Surrogate-model predictions for known or invented materials (not first-principles results).

When Al0.5625Ga0.4375As/AlAs on In0.25Ga0.75As(001) is calculated with ML-HSE06 with spin–orbit coupling (remark: this method failed a lab check), the CBO (AlAs − Al0.5625Ga0.4375As) is -0.2 eV.
When the Mg0.375Cd0.625Te/CdTe0.5Se0.5 interface, pseudomorphic on GaSb(001) is calculated with ML-HSE06 with spin–orbit coupling (remark: this method failed a lab check), the VBO (Cd0.625Mg0.375Te − CdSe0.5Te0.5) is 0.1 eV.
When the interface between BaSi and In2AsP (001) is calculated with ML-r2SCAN with HSE06 band edges (remark: this method failed a lab check), the n-type Schottky barrier is -0.3 eV.
We ran ML-r2SCAN+rVV10 on C12H16Br2N4Ni (P21/c) and found that its estimated bandgap is 2.4 eV.
We ran ML-r2SCAN+rVV10 with HSE06 band edges on Cmcm NaAlF4(010) on R-3m RbPrSe2(0001) (remark: 4f levels left out) and found that its VBO (NaAlF4 − RbPrSe2) is -6.5 eV.
When (WO3)0.57(SiO2)0.267(Ta2O5)0.122(La2O3)0.041 glass is calculated with ML-r2SCAN+rVV10 (remark: a learned potential made the glass), the dens. is 5.2 g/cm3.
We ran ML-r2SCAN+rVV10 on the NbAs (001)/Bi2S3 (100) interface (remark: this method failed a lab check) and found that its work of separation per unit area is 2.7 J/m².
We ran ML-r2SCAN+rVV10 on (HfO2)0.442(ZrO2)0.343(La2O3)0.105(MgO)0.11 glass (remark: a learned potential made the glass) and found that its Young's modulus of elasticity is 125 GPa.